Estimated by a model fitted to DFT

compound; symmetry; system; theory; remark; result
bixbyite Y2O3; -; complex of a single H interstitial and a single H interstitial at nearest-neighbour separation; surrogate HSE06; shallow levels aren't counted; transition level above valence band (+2/0) 2.93 eV
zinc-blende GaP; F-43m; nearest-neighbor pair of an extra, interstitial Li atom and a Ta atom occupying a Ga site; ML-estimated HSE06; -; binding energy of the complex formed via Ta_Ga(-1) + Li_i(+1) → Ta_Ga–Li_i(0) 0.63 eV